Machine-learning estimates, not calculations

1. HfO2, diffusing Al interstitials carrying total charge +1, monoclinic: ML-r2SCAN kinetic barrier to long-range diffusion 2.67 eV